Values estimated by a neural network for real and hypothetical materials.

- Ag2GeOS2 (Cmc21), neutral Ag vacancy, Ag-rich: ML-r²SCAN+rVV10 defect formation enthalpy ΔHf 0.67 eV
- NiGaRhO4 (P4_122): ML-r²SCAN+U (remark: without LO-TO splitting) highest Γ-point phonon frequency 677 1/cm